Estimates, from a fitted model

# ML-estimated mean atomic volume [Å³]; ML-estimated modulus of rigidity [gigapascals]; ML-estimated linear expansion coefficient [10⁻⁶/K]
KFe2F6: 14.00, 27, 15.6
AsBiMoO7: 13.79, 33, 8.7
KYO2: 15.93, 55, 13.6
BW2O5Br: 14.66, 36, 8.3
RbNbSeO5F2: 16.67, 17, 23.0
TmTe2H6NO9: 11.33, 16, 21.2
K3HoF6: 18.56, 17, 26.3
Li0.04Ag1.96Se: 20.3, 13, 20.5
Sr2GeTe4: 34.5, 12, 18.0
Lu2CuTe4P2S6: 25.3, 17, 12.8
BaMnN2O7: 13.28, 15, 23.4
YbH5Se2O8: 11.29, 22, 16.0
Nd2MgMoO6: 12.29, 71, 9.4
CeCuPbTe3: 29.9, 19, 14.5
Er2Sn4MgO12: 12.10, 80, 7.6
thulium(III) hydride: 9.09, 57, 13.3